Estimated by a model fitted to DFT

Within surrogate r2SCAN, interstitially diffusing Al with charge +1 in ZnTe (zinc-blende) is found to have a migration barrier of 0.99 eV.
Br_int, q = -1 in SnO2 (P42/mnm) (rutile) was studied in ML-r2SCAN, where its migration enthalpy equals 0.39 eV.
Interstitially diffusing Co in the +1 charge state in GeO2 (rutile) was studied in ML-predicted r2SCAN, where its energy barrier for diffusion (excluding formation) equals 0.61 eV.
Ni on C moving with a neighbouring V_C, q = +1 in SiC (4H) was studied in ML-r2SCAN, where its migration energy equals 4.73 eV.
N(i)^-1 in HfZrO4 (Pc) (ordered ferroelectric) was studied in ML-estimated r2SCAN, where its activation energy for migration equals 0.89 eV.
Mo migration by the vacancy mechanism in AlAs (F-43m) (zinc-blende, on Al's site, paired with a vacancy of Al, charge -2) was studied in estimated HSE06, where its migration energy equals 2.39 eV.
Within ML-predicted r2SCAN, interstitially diffusing S carrying total charge 0 in hafnon, HfSiO4 is found to have an energy barrier for diffusion (excluding formation) of 0.49 eV.
Within ML-estimated r2SCAN, the interstitial Pd atom in the +1 charge state in La2O3 (P-3m1) (hexagonal) is found to have a migration barrier of 0.83 eV.
Within ML-r2SCAN, vacancy-mediated As diffusion in Y2O3 (Ia-3) (bixbyite, on O's site, paired with a vacancy of O, charge +1) is found to have a migration enthalpy of 2.26 eV.
Within estimated HSE06, Fe_Ti bound to a nearest-neighbour Ti vacancy in the 0 charge state in anatase TiO2 is found to have an energy barrier for diffusion (excluding formation) of 2.47 eV.
Within ML-predicted HSE06, interstitial Al diffusion in ZrO2 (P21/c) (monoclinic, charge +1) is found to have a migration barrier of 2.52 eV.
Vacancy-mediated Sn diffusion in TiC (Fm-3m) (rock-salt, on Ti's site, paired with a vacancy of Ti) was studied in surrogate r2SCAN, where its kinetic barrier to long-range diffusion equals 5.31 eV.
Within ML-HSE06, Zr migration by the interstitial mechanism in Si (Fd-3m) (diamond-cubic, charge 0) is found to have a migration barrier of 2.21 eV.
Migration of interstitial Fe in LaAlO3 (R-3c) (rhombohedral, charge +1) was studied in ML-estimated r2SCAN, where its rate-limiting migration barrier equals 1.78 eV.
Cr on interstitial sites [+2] in YOF (R-3m) (rhombohedral) was studied in ML-r2SCAN, where its kinetic barrier to long-range diffusion equals 1.97 eV.
Within surrogate r2SCAN, the +3 state of Sb in interstitial configuration in Ge (diamond-cubic) is found to have a migration barrier of 1.42 eV.
Within ML-predicted HSE06, the Ti_Ga–V_Ga complex, q = -1 in GaSb (zinc-blende) is found to have a migration barrier of 1.82 eV.
F_C + V_C complex, q = +1 in C (Fd-3m) (diamond-cubic) was studied in ML-predicted r2SCAN, where its migration barrier equals 5.94 eV.
Within surrogate HSE06, Si on interstitial sites in charge state +2 in tetragonal SrTiO3 is found to have a migration enthalpy of 1.28 eV.
Within surrogate r2SCAN, diffusing Sn interstitials carrying total charge +2 in Cu2O (Pn-3m) (cuprite) is found to have a migration energy of 0.73 eV.
Within ML-predicted r2SCAN, As interstitial, q = +3 in α-Al2O3 is found to have a rate-limiting migration barrier of 3 eV.
P migration by the vacancy mechanism in Ga2O3 (C2/m) (β-phase, on O's site, paired with a vacancy of O, charge +1) was studied in ML-predicted r2SCAN, where its energy barrier for diffusion (excluding formation) equals 2.49 eV.
Si hopping via vacancies in GaAs (F-43m) (zinc-blende, on As's site, paired with a vacancy of As, charge +2) was studied in estimated r2SCAN, where its energy barrier for diffusion (excluding formation) equals 2.23 eV.
Within surrogate HSE06, Cd interstitial with charge +2 in SiO2 (P3221) (α-quartz) is found to have a rate-limiting migration barrier of 0.15 eV.
Within ML-predicted r2SCAN, F hopping via vacancies in Nb (Im-3m) (bcc, on Nb's site, paired with a vacancy of Nb) is found to have a migration barrier of 1.01 eV.
Within ML-estimated r2SCAN, Zn_Cu + V_Cu complex in fcc Cu is found to have a diffusion barrier of 0.81 eV.
S on interstitial sites [-2] in MgO (rock-salt) was studied in ML-predicted r2SCAN, where its migration barrier equals 1.6 eV.
Within ML-predicted r2SCAN, the +3 state of mobile interstitial Sc in GaN (P63mc) (wurtzite) is found to have an energy barrier for diffusion (excluding formation) of 1.56 eV.
Vanadium migration by the interstitial mechanism in WS2 (P63/mmc) (bulk 2H, charge +2) was studied in surrogate r2SCAN, where its migration barrier equals 1.45 eV.
Within ML-estimated HSE06, diffusing Co interstitials in charge state +2 in HfO2 (Pca21) (polar orthorhombic) is found to have a migration enthalpy of 2.76 eV.
The Pt interstitial in charge state +2 in zinc-blende ZnS was studied in surrogate r2SCAN, where its energy barrier for diffusion (excluding formation) equals 0.83 eV.
Within estimated r2SCAN, In_Ag with a neighbouring V_Ag in Ag (fcc) is found to have a migration energy of 0.66 eV.